Every entry in this file is a machine-learned estimate of what the listed functional would return, not a calculated or measured result. Some random noise has been added.

Evaluating the neutral-state binding energy for S substituting for O and Cr at an interstitial site in adjacent positions in the orthorhombic Si2N2O lattice with ML-predicted HSE06 gives 0.7 eV.
The pair stabilization energy (energy saved by combining two neutral defects into a neutral complex) for substitutional Cu on the Si site next to an extra H atom between lattice sites in SiGe, ordered as zinc blende (the real alloy is random), according to ML-predicted HSE06, is 1.9 eV.
The neutral complex binding energy that ML-predicted HSE06 assigns to an extra Nb atom between lattice sites in the first coordination shell of the vanadium-on-Al substitution in zinc-blende AlAs is 2.2 eV.
If you need the bulk-to-interface transfer energy (dopant energy at the best interface site minus that in the semiconductor) for a single C interstitial at the La/Ge(110) interface (remark: an idealized interface), ML-predicted r2SCAN gives -3.07 eV.
According to ML-predicted HSE06, the pair binding energy (neutral charge states, negative if unbound) for the Sc-on-Ga substitution and substitutional Te on the Sb site side by side in GaSb equals 0.97 eV.
If ML-predicted r2SCAN is used for a single Ni interstitial at the interface between Lu and Si(001) (remark: an idealized interface), the resulting bulk-to-interface transfer energy (dopant energy at the best interface site minus that in the semiconductor) is about -2.18 eV.
In the case of a vacancy decorated with four Mg on adjacent substitutional sites in Ge (Fd-3m), the full dissociation energy (cost of separating the cluster into a vacancy and individual dopants, all neutral) from ML-predicted HSE06 is 4.0 eV.
The ML-predicted r2SCAN number for the interfacial work of separation of the Pt(111)/La2O3(0001) (A-type sesquioxide structure) interface with an amount of S equivalent to 0.38 ML (remark: not checked against measurements) is about 0.4 J/m².
Our ML-predicted HSE06 estimate of the binding energy (cost of moving the two defects far apart, all species neutral) for Ti occupying one La site adjacent to a vacancy left by a missing La atom in La2O3 is 3.3 eV.
Q: What is the ML-predicted HSE06 interstitial-to-cluster binding energy for an extra Fe atom between lattice sites attached to a cluster of two N substituted next to a vacancy in Si (Fd-3m) (remark: all defects neutral)? A: 1.5 eV.
For Ir(111) deposited over 3.7 atoms of B per square nanometre on Ti-ended 211 MAX-type Ti2AlN(0001) (remark: not checked against measurements), the separation energy per unit area (after relaxation, impurity kept on the side that minimizes the energy) at the ML-predicted r2SCAN level of theory is 5.6 J/m2.
